Surrogate-model predictions for known or invented materials (not first-principles results).

Q: What does ML-DFT (PBEsol) give for CaC5 [Cmmm]?
A: The bulk modulus is 137 GPa.

Task: estimate the ML-HSE06+D3 result for Bi2TeSe5 [P-1].
Answer: predicted band gap 0.88 eV

Q: What does ML-DFT (r2SCAN) give for Ba2TiSiP4 [C2/c]?
A: The hole mass is 1.42 m_e.

Q: What does ML-r2SCAN+rVV10 with HSE06 band edges give for P-3m1 HfSe2(0001) on Fm-3m SrS(100)?
A: The valence offset (film less substrate) is -0.24 eV.

Task: estimate the ML-DFT (r2SCAN) result for Sc4Al7InGa4S24 [R-3].
Answer: mean electron mass 1.69 m_e

Task: estimate the ML-DFT (r2SCAN) result for La5V3In2O15 [R32].
Answer: hole mass 13.0 m_e

Task: estimate the ML-DFT (r2SCAN) result for the HfGe2–AlSb(001) interface.
Answer: interface energy 0.66 J/m²

Task: estimate the ML-DFT (PBEsol) result for Co5Pd6 [Immm].
Answer: predicted band gap 0.00 eV